{"compound": "Sr2Mg3GeSn4", "space_group": "P-4m2, tetragonal", "method": "ML-DFT-r2SCAN", "SOC-corrected cohesive energy [eV atom⁻¹]": 2.84}
{"compound": "U2CsO4F5", "space_group": "Cmcm, orthorhombic", "method": "ML-DFT-r2SCAN", "SOC-corrected cohesive energy [eV atom⁻¹]": 5.70}
{"compound": "Mg2In8Ge", "space_group": "C2/m", "method": "ML-DFT-r2SCAN", "SOC-corrected cohesive energy [eV atom⁻¹]": 2.28}
{"compound": "U2Rb3OBr10", "space_group": "I4/mmm, tetragonal", "method": "ML-r2SCAN+rVV10", "SOC-corrected cohesive energy [eV atom⁻¹]": 3.66}
{"compound": "CoMnTe", "space_group": "P21/c, monoclinic", "method": "ML-r2SCAN+rVV10", "SOC-corrected cohesive energy [eV atom⁻¹]": 3.66}
{"compound": "IrBa2N", "space_group": "P4/mmm, tetragonal", "method": "ML-r2SCAN+rVV10", "SOC-corrected cohesive energy [eV atom⁻¹]": 4.67}
{"compound": "Al4Co", "space_group": "I41/acd, tetragonal", "method": "ML-DFT-r2SCAN", "SOC-corrected cohesive energy [eV atom⁻¹]": 4.01}
{"compound": "Fe15Pd44P", "space_group": "P4/m", "method": "ML-DFT-r2SCAN", "SOC-corrected cohesive energy [eV atom⁻¹]": 4.41}
{"compound": "YCeNaKTe4", "space_group": "Cm, monoclinic", "method": "ML-r2SCAN+rVV10", "SOC-corrected cohesive energy [eV atom⁻¹]": 3.97}
{"compound": "Cu2Mg3YBa", "space_group": "Pmn21, orthorhombic", "method": "ML-DFT-r2SCAN", "SOC-corrected cohesive energy [eV atom⁻¹]": 2.79}
{"compound": "HfAlSbO6", "space_group": "P-31c, trigonal", "method": "ML-DFT-r2SCAN", "SOC-corrected cohesive energy [eV atom⁻¹]": 5.98}
{"compound": "Sn4Al3Ca", "space_group": "P4/mmm, tetragonal", "method": "ML-DFT-r2SCAN", "SOC-corrected cohesive energy [eV atom⁻¹]": 3.11}
{"compound": "Mn7Sb2S10", "space_group": "C2/m, monoclinic", "method": "ML-r2SCAN+rVV10", "SOC-corrected cohesive energy [eV atom⁻¹]": 3.98}
{"compound": "W2SnHfY2O12", "space_group": "P2, monoclinic", "method": "ML-DFT-r2SCAN", "SOC-corrected cohesive energy [eV atom⁻¹]": 6.63}
{"compound": "AlGa2Ir2PdTi3", "space_group": "Amm2, orthorhombic", "method": "ML-DFT-r2SCAN", "SOC-corrected cohesive energy [eV atom⁻¹]": 5.29}
{"compound": "Sr3RuO6", "space_group": "C2/m", "method": "ML-DFT-r2SCAN", "SOC-corrected cohesive energy [eV atom⁻¹]": 5.17}
{"compound": "GaZr9Fe2", "space_group": "P4/mmm, tetragonal", "method": "ML-DFT-r2SCAN", "SOC-corrected cohesive energy [eV atom⁻¹]": 5.25}
{"compound": "Sn2Au4CuHf", "space_group": "R-3m, rhombohedral", "method": "ML-DFT-r2SCAN", "SOC-corrected cohesive energy [eV atom⁻¹]": 3.98}
{"compound": "MoRhW2", "space_group": "P4/mmm, tetragonal", "method": "ML-DFT-r2SCAN", "SOC-corrected cohesive energy [eV atom⁻¹]": 6.56}
{"compound": "CoOs2Au3Al4", "space_group": "P4/nmm", "method": "ML-DFT-r2SCAN", "SOC-corrected cohesive energy [eV atom⁻¹]": 4.87}
{"compound": "As2OF4", "space_group": "P42/mnm", "method": "ML-DFT-r2SCAN", "SOC-corrected cohesive energy [eV atom⁻¹]": 3.64}
{"compound": "Y4BGaN2", "space_group": "P-6m2, hexagonal", "method": "ML-DFT-r2SCAN", "SOC-corrected cohesive energy [eV atom⁻¹]": 5.45}
{"compound": "Ca2TaMo14PtAu2", "space_group": "Pmmn", "method": "ML-DFT-r2SCAN", "SOC-corrected cohesive energy [eV atom⁻¹]": 5.28}
{"compound": "Mo6Pt3V2Ta", "space_group": "Cmmm, orthorhombic", "method": "ML-DFT-r2SCAN", "SOC-corrected cohesive energy [eV atom⁻¹]": 5.80}